Surrogate-model predictions

1. α-NdB3O6(10-1) covered by bcc W(110): ML-r2SCAN+rVV10 (remark: this method failed a lab check: work of separation) work of separation 1.39 J m-2
2. rock-salt GdSb(100) covered by fcc Cu(111): ML-r2SCAN+rVV10 work of separation 1.86 J m-2
3. orthorhombic Bi2GeO5(100) covered by tetragonal CuMnAs(001): ML-r2SCAN+rVV10 (remark: this method failed a lab check: work of separation) work of separation 1.61 J m-2
4. cubic ScAl3(100) covered by 1T-PdTe2(0001): ML-r2SCAN+rVV10 work of separation 1.54 J m-2
5. kesterite Cu2ZnSnS4(001) covered by cubic ZrC(100): ML-r2SCAN+rVV10 (remark: this method failed a lab check: work of separation) work of separation 1.45 J m-2
6. P-4m2 InGaSb2(001) [zincblende (100)] on R-3m CuAlO2(01-12): ML-r2SCAN+rVV10 work of separation 0.46 J m-2
7. tetragonal CuAl2(110) covered by cubic LaCd(111): ML-r2SCAN+rVV10 work of separation 2.3 J m-2
8. cubic MgS(100) covered by rhombohedral MgTiO3(0001): ML-r2SCAN+rVV10 work of separation 0.61 J m-2
9. hexagonal Ti2AlC(0001) covered by tetragonal Hf2Si(211): ML-r2SCAN+rVV10 work of separation 4.11 J m-2
10. trigonal MgI2(0001) covered by rhombohedral SbI3(0001): ML-r2SCAN+rVV10 work of separation 0.21 J m-2
11. cubic MgAg(110) covered by tetragonal Ti5Si4(101): ML-r2SCAN+rVV10 work of separation 2.26 J m-2
12. tetragonal NbP(001) covered by tetragonal Mo3B2(100): ML-r2SCAN+rVV10 work of separation 4.38 J m-2
13. cubic CdTe(110) covered by tetragonal BaS3(001): ML-r2SCAN+rVV10 work of separation 0.38 J m-2
14. cubic BaZrO3(100) covered by cubic Fe(110): ML-r2SCAN+rVV10 (remark: this method failed a lab check: work of separation) work of separation 1.07 J m-2
15. cubic Ca(100) covered by cubic NiAl(110): ML-r2SCAN+rVV10 work of separation 1.87 J m-2
16. rhombohedral Bi3Se4(0001) covered by cubic LuS(100): ML-r2SCAN+rVV10 work of separation 1.13 J m-2